Estimated by a model fitted to DFT

When Pm-3m KZnF3(110) on Cmc21 HfGeTe4(010) is calculated with ML-predicted r2SCAN+rVV10, the work of separation W_sep is 0.3 J/m². When the β-Mn-type Mo₃Al₂C(100)/hexagonal LiPd(0001) interface is calculated with ML-predicted r2SCAN+rVV10, the work of separation W_sep is 3.3 J/m². When the cubic Rb₂PtCl₆(100)/orthorhombic Na₂PtO₂(010) interface is calculated with ML-predicted r2SCAN+rVV10, the work of separation W_sep is 0.8 J/m². We ran ML-predicted r2SCAN+rVV10 on Pnnm CrB4(101) on Fm-3m Rh(110) and found that its work of separation W_sep is 4.1 J/m².